Formula; Symmetry; Method; Remark; Result
amorphous Ta63Ge37 oxynitride with 16% N; -; ML-DFT-r2SCAN; a learned potential made the glass; energy of formation per atom -2.3 eV atom⁻¹
HoWO₄F; P1̄, #2; ML-DFT-r2SCAN; -; shear modulus μ 36 GPa